Estimated by a model fitted to DFT

According to surrogate r2SCAN+rVV10, bcc Li(111) grown on cubic Li2Se(111) (remark: this method failed a lab check: work of separation) has a work of separation (WoS) of 0.54 J m-2.